ML estimates

ML-r2SCAN + spin-orbit coupling run on Ge3As2Se3 in P2_1 finished: r2SCAN Eg w/ SOC = 0.99 eV
ML-r2SCAN + spin-orbit coupling run on Na2VAsN4 in I-4 finished: r2SCAN Eg w/ SOC = 2.25 eV
ML-r2SCAN + spin-orbit coupling run on C16H16N2O4Al in P2/c finished: r2SCAN Eg w/ SOC = 2.76 eV
ML-r2SCAN + spin-orbit coupling run on CsSm2Ag3Te5 in Cmcm (remark: 4f levels left out) finished: r2SCAN Eg w/ SOC = 1.04 eV
ML-r2SCAN + spin-orbit coupling run on Ba2BiTaS6 in C2/m finished: r2SCAN Eg w/ SOC = 0.84 eV
ML-r2SCAN + spin-orbit coupling run on Tl2Ni3GeS6 in P-3m1 finished: r2SCAN Eg w/ SOC = 0.75 eV
ML-r2SCAN + spin-orbit coupling run on Ba3ZrO5 in P4/ncc finished: r2SCAN Eg w/ SOC = 3.42 eV
ML-r2SCAN + spin-orbit coupling run on FeSc3O6 in P-6m2 finished: r2SCAN Eg w/ SOC = 1.77 eV
ML-r2SCAN + spin-orbit coupling run on TlCaSbCl6 in P312 finished: r2SCAN Eg w/ SOC = 3.03 eV
ML-r2SCAN + spin-orbit coupling run on C15H26Br2N2Zn in P1 finished: r2SCAN Eg w/ SOC = 4.34 eV
ML-r2SCAN + spin-orbit coupling run on Tc6Os4O10F15 in Imm2 finished: r2SCAN Eg w/ SOC = 0.34 eV
ML-r2SCAN + spin-orbit coupling run on SnSiTe3 in C2/m finished: r2SCAN Eg w/ SOC = 0.16 eV
ML-r2SCAN + spin-orbit coupling run on SbAuCl6 in P-1 finished: r2SCAN Eg w/ SOC = 1.21 eV
ML-r2SCAN + spin-orbit coupling run on CuAl2Te3Br in Cm finished: r2SCAN Eg w/ SOC = 1.50 eV
ML-r2SCAN + spin-orbit coupling run on K2Np2Ti4Cd2O15 in P-1 finished: r2SCAN Eg w/ SOC = 1.09 eV
ML-r2SCAN + spin-orbit coupling run on Na5In(PO4)2F2 in P-3 finished: r2SCAN Eg w/ SOC = 4.64 eV